Surrogate-model predictions

| Formula | Theory | Remark | Work of separation [J/m²] |
|---|---|---|---|
| Pt(111) on TiSi2(111) (C49 structure) | ML-r2SCAN+rVV10 | this method has passed no lab check, and failed one on pairs that react | 4.24 |
| Fm-3m ScAs(100) on P-3m1 AgScSe2(10-12) | ML-r2SCAN+rVV10 | this method failed a lab check: work of separation | 1.03 |
| CrB-type nickel monoboride (010)/tetragonal iron platinum (001) interface | ML-r2SCAN+rVV10 | - | 4.61 |
| tetragonal V8N(110)/cubic cadmium sulfide (110) interface | ML-r2SCAN+rVV10 | this method failed a lab check: work of separation | 2.61 |
| tetragonal BaHfN2(001)/cubic titanium cobalt antimonide (100) interface | ML-r2SCAN+rVV10 | - | 1.74 |
| orthorhombic strontium zirconate (010)/cubic zinc selenide (100) interface | ML-r2SCAN+rVV10 | - | 1.2 |
| tetragonal trinickel phosphide (100)/hexagonal pentatitanium trisilicide (10-10) interface | ML-r2SCAN+rVV10 | - | 4.67 |
| tetragonal Hf5Te4(110)/monoclinic scandium tantalate (110) interface | ML-r2SCAN+rVV10 | this method failed a lab check: work of separation | 0.95 |
| β-W(110)/cubic germanium(110) interface | ML-r2SCAN+rVV10 | this method failed a lab check: work of separation | 4 |
| cubic ytterbium(100)/bcc molybdenum(100) interface | ML-r2SCAN+rVV10 | - | 2.38 |
| cubic cesium chloride (110)/hexagonal indium nitride (11-20) interface | ML-r2SCAN+rVV10 | - | 0.42 |
| cubic iron rhodium (110)/hexagonal SrIn2P2(0001) interface | ML-r2SCAN+rVV10 | this method failed a lab check: work of separation | 2.14 |
| monoclinic niobium ditelluride (20-1)/trigonal Zr5Te6(11-20) interface | ML-r2SCAN+rVV10 | - | 0.88 |
| Ama2 Sr2SnS4(010) on R-3m BaTiF6(01-12) | ML-r2SCAN+rVV10 | - | 0.55 |
| rhombohedral Bi4Se3(0001)/hexagonal vanadium aluminum carbide (0001) interface | ML-r2SCAN+rVV10 | - | 2.66 |
| rock-salt cadmium oxide (100)/rhombohedral KLaTe2(10-14) interface | ML-r2SCAN+rVV10 | - | 0.77 |
| P-6m2 TaN(11-20) on P4/nmm SrHCl(001) | ML-r2SCAN+rVV10 | this method failed a lab check: work of separation | 0.51 |
| P4mm PbTiO3(100) on R-3m TlErS2(0001) | ML-r2SCAN+rVV10 | - | 0.28 |
| Im-3m Na(110) on Pnnm InS(101) | ML-r2SCAN+rVV10 | this method failed a lab check: work of separation | 0.96 |
| α-Ga(001)/orthorhombic ZrPtGe(001) interface | ML-r2SCAN+rVV10 | - | 2.58 |
| Fm-3m NaBr(110) on Fm-3m LiH(100) | ML-r2SCAN+rVV10 | - | 0.24 |
| P63/mmc Tl(10-10) on I4/mmm VNi3(101) | ML-r2SCAN+rVV10 | - | 2.58 |
| cubic LaRh2(111)/cubic TbHg(110) interface | ML-r2SCAN+rVV10 | - | 2.53 |
| P-6m2 WN(10-10) on Pnma YCuS2(100) | ML-r2SCAN+rVV10 | this method failed a lab check: work of separation | 0.42 |
| I41/a BaMoO4(001) on P-4m2 Si3Ge(110) [diamond structure (100)] | ML-r2SCAN+rVV10 | - | 1.26 |
| bcc tantalum(110)/rhombohedral gallium borate (10-11) interface | ML-r2SCAN+rVV10 | this method failed a lab check: work of separation | 2.37 |
| hexagonal molybdenum ditelluride (0001)/rhombohedral Sb2Te2Se(0001) interface | ML-r2SCAN+rVV10 | - | 0.26 |
| ruthenium aluminide (110) on Sr-terminated cubic perovskite-structured SrVO3(001) | ML-r2SCAN+rVV10 | this method has passed no lab check, and failed one on pairs that react | 1.05 |
| monoclinic tantalum diantimonide (10-1)/A15 Nb3Te(111) interface | ML-r2SCAN+rVV10 | - | 2.36 |
| Cmcm CaAg(010) on P42/mnm CrO2(110) | ML-r2SCAN+rVV10 | - | 2.97 |
| hcp osmium(0001)/fergusonite gadolinium niobate (22-1) interface | ML-r2SCAN+rVV10 | this method failed a lab check: work of separation | 1.71 |
| cubic lead selenide (111)/orthorhombic Cd2GeAs4(100) interface | ML-r2SCAN+rVV10 | - | 0.51 |